Ag₃NbTe₂Se₂ in Cmm2 by ML-r2SCAN+rVV10 and r2SCAN -> square of the largest thickness-shear coupling factor k 2.0 %
Ag₅Au₄ in Pnma by ML-DFT-r2SCAN -> CIELAB lightness L* 93.1
ZrCrB4 in P6/mmm by ML-DFT-r2SCAN -> second-order elastic constant C12 72 GPa
Hf₂GdSi in Cmcm by ML-DFT-r2SCAN -> ε2^inter(3 eV) 13.1